Approximate values: calculated results with some random noise added.

[approximate HSE] The (2-/3-) CTL below the CBM for Ca on Hf's site next to Nb on Hf's site in monoclinic HfO2 (P21/c) is about 1.0 eV.
With approximate HSE, the (0/-) CTL below the CBM for In on Si's site next to interstitial Si in diamond cubic Si (Fd-3m) (remark: at or just beyond a band edge in HSE06) is about -0.45 eV.
For the complex formed by a Ti dopant on a Si site and a P dopant on a C site in 4H-SiC (P6_3mc) (remark: at or just beyond a band edge in HSE06), the approximate HSE (0/-) CTL below the CBM is -0.16 eV.
Within the approximate HSE approximation, the donor ionization energy (+/0) for Y on Hf's site next to Y on Hf's site in monoclinic HfO2 (P21/c) (remark: the host may rearrange around Y_Hf–Y_Hf(+1)) takes the value about 5.3 eV.
